# Approximate values from a learned model for materials that may not exist

When Ba24Mg3In6Fe3Ir2 (C2/m) is calculated with ML-r2SCAN, the Poisson ratio is 0.275.